Machine-learned estimates follow: all values approximate what the named method would give, and none is a calculation or measurement. Some random noise has been added.

This section concerns an interstitial Zn atom located at the Si(001)/amorphous Zn0.7Zr0.3O1.3 boundary (remark: an idealized interface; a learned potential made the glass), whose dopant segregation energy in ML-estimated r2SCAN is -1.4 eV.
If ML-estimated r2SCAN is used for the Rh (fcc)/Ge(001) interface with O at an interstitial site (remark: an idealized interface), the resulting bulk-to-interface segregation energy is about -0.96 eV.
Evaluating the work of separation (relaxed separated slabs minus the joined interface, per unit area, with the impurity on its preferred side) for a film of Rh(111) on TiO2(101) (rutile structure) with B at 0.27 monolayer coverage at the interface (remark: this method failed a lab check: a work of adhesion's change between two substrates) with ML-estimated r2SCAN+rVV10 gives 2.1 J/m2.
For the relaxed work of separation (impurity left on the energetically preferred surface) for an overlayer of Cu(001) on Si2N2O(010) (sinoite structure) with a sheet density of 5.2e14 H atoms per cm² at the buried interface (remark: not checked against measurements), the ML-estimated r2SCAN value is 0.6 J/m².
For Cu at an interstitial site held at the BeV cluster in silicon, the interstitial binding energy (relative to the existing neutral cluster and a distant neutral interstitial, positive if bound) at the ML-estimated HSE06 level of theory is 3.69 eV.
ML-estimated r2SCAN interface segregation energy for interstitial Co in the interfacial region of La3In (relaxed from COD 1538828)/Si(001) (remark: an idealized interface): about -2.2 eV.
Result for Fe at a site normally held by Si paired with W at an interstitial site at nearest-neighbour distance in Si (Fd-3m), ML-estimated HSE06 level, complex binding energy (sum of the two neutral formation energies minus that of the neutral pair): 2.6 eV.
ML-estimated HSE06 predicts the defect binding energy (pair and separate parts all uncharged, positive means bound) for an extra Hf atom between lattice sites and the Hf_Si substitutional defect on neighbouring sites in silicon to be about 1.2 eV.
